Estimates, from a fitted model

# ML-estimated band gap energy [eV]; ML-estimated enthalpy of formation ΔH_f [eV per atom]
Sc₀.₉₆Mn₀.₀₄N: 1.3, -2.11
Mn₀.₉₂Cd₀.₀₈Se: 2.8, -0.80
OH6NPtCl3: 2.5, -0.69
Na₁.₅₆Ag₀.₄₄MoO₄: 3.4, -1.92
TlBi₀.₄₈Sb₀.₅₂Te₂: 0.13, -0.24
AuGe₃P₃: 1.1, -0.12
Cs₄Fe₂O₅: 2.6, -1.69
H₂Fe₂Tl₁₂O₂₁: 1.8, -0.97